1. amorphous Ta91Pd9 oxide: ML-r²SCAN with HSE06's shift (remark: a learned potential made the glass; this method failed a lab check) estimated optical band gap (Tauc) 4.39 eV